Surrogate-model predictions for known or invented materials (not simulated directly):

[ML-DFT (r2SCAN)] Sn in Co at 750 K: intergranular segregation free energy = -0.64 eV